Neural-network predictions for known or invented materials (not first-principles results)

When tetragonal Sn₂Rh₂Sr in No. 129 is calculated with ML-DFT (r2SCAN), the ρ(300 K) is 41.1 μΩ cm.
When trigonal Sc₃C₃N in No. 164 is calculated with ML-DFT (PBEsol), the ρ(300 K) is 33.9 μΩ cm.
When hexagonal Ga₉Al₃Gd₂ in No. 189 is calculated with ML-DFT (r2SCAN), the ρ(300 K) is 32.1 μΩ cm.
When tetragonal Ag₃Co₃Ta₂Te₁₇ in No. 123 is calculated with ML-DFT (r2SCAN), the ρ(300 K) is 116 μΩ cm.
When rhombohedral V₈Sc₁₂C₁₉ in No. 166 is calculated with ML-DFT (r2SCAN), the ρ(300 K) is 57 μΩ cm.
We ran ML-DFT (r2SCAN) on Mn8Ge in I4/mmm and found that its ρ(300 K) is 50 μΩ cm.
We ran ML-PBEsol with spin–orbit coupling on NbIr in P4/mmm and found that its ρ(300 K) is 13.1 μΩ cm.
We ran ML-DFT (PBEsol) on rhombohedral Au₂Pd₂Zn₂ScY in No. 148 and found that its ρ(300 K) is 28.8 μΩ cm.
When tetragonal PtPd₂Sc₄Zr₂N₃ in No. 129 is calculated with ML-DFT (r2SCAN), the ρ(300 K) is 32.0 μΩ cm.
When orthorhombic MnHf₇C₄ in No. 29 is calculated with ML-DFT (r2SCAN), the ρ(300 K) is 93 μΩ cm.
We ran ML-DFT (PBEsol) on monoclinic Fe₄Al₄NbHf₄ in No. 5 and found that its ρ(300 K) is 130 μΩ cm.
When tetragonal SnNi₅S₂ in No. 139 is calculated with ML-DFT (r2SCAN), the ρ(300 K) is 41.1 μΩ cm.